Estimated by a model fitted to DFT

crystal	functional	remark	result
Li(110) [Im-3m]/PdCoO2(01-12) [R-3m] stack	estimated r2SCAN+rVV10	-	interface separation energy 2.63 J m⁻²
BaTiO3(110) [P4mm]/ZnCN2(110) [I-42d] stack	estimated r2SCAN+rVV10	-	interface separation energy 0.88 J m⁻²
IrSi(011) covered by Pd(111)	estimated r2SCAN+rVV10	this method has passed no lab check, and failed one on pairs that react	work of interfacial separation per unit area 3.68 J m⁻²
Ca(111) [Fm-3m]/La4O4Se3(100) [Amm2] stack	estimated r2SCAN+rVV10	this method failed a lab check: work of separation	interface separation energy 1.44 J m⁻²
Zr2Se(010) [Pnnm]/PtCoO2(0001) [R-3m] stack	estimated r2SCAN+rVV10	-	interface separation energy 5.87 J m⁻²
P63/mcm Sc5Ge3(10-11) on R-3m Bi2Te3(0001)	estimated r2SCAN+rVV10	this method failed a lab check: work of separation	interface separation energy 1.52 J m⁻²
Co2MnSi(111) [Fm-3m]/NaCl(100) [Fm-3m] stack	estimated r2SCAN+rVV10	this method failed a lab check: work of separation	interface separation energy 0.5 J m⁻²
Sb(01-15) [R-3m]/CaAgP(10-10) [P-62m] stack	estimated r2SCAN+rVV10	this method failed a lab check: work of separation	interface separation energy 1.1 J m⁻²